A fitted model's guesses for known or invented materials (not calculations):

## Sr7Sn2Mo2N11 in P3, No. 143
ML-r2SCAN, without spin-orbit coupling, over all directions results
conduction-band effective mass: 2.00 m_0

## K2ZnSn in Cmcm, No. 63
ML-r²SCAN results
conduction-band effective mass: 0.69 m_0